# Machine-learning estimates

[ML-r2SCAN with HSE06 band edges] Mo3Si on top of 4H-SiC(0001) (remark: this method failed a lab check): n-SBH = 1.18 eV
[ML-r²SCAN] cubic Mg4B6O13 (#217), neutral vacant oxygen site, O-rich: defect formation energy = 6.64 eV
[ML-r2SCAN+rVV10] tetragonal RaHCl (#129): CBM effective mass = 0.50 m₀
[ML-r2SCAN+rVV10, without spin-orbit coupling, over all directions] tetragonal potassium lithium uranium sulfide (KLiU2S5) (#140): CBM effective mass = 9.0 m₀